{"formula": "Te4As4OsRu3", "sg": "Pnnm", "xc": "ML-r2SCAN + spin-orbit coupling", "r2SCAN gap with the coupling [eV]": 0.45}
{"formula": "CsLiTiSe3", "sg": "C2/c", "xc": "ML-r2SCAN + spin-orbit coupling", "r2SCAN gap with the coupling [eV]": 1.02}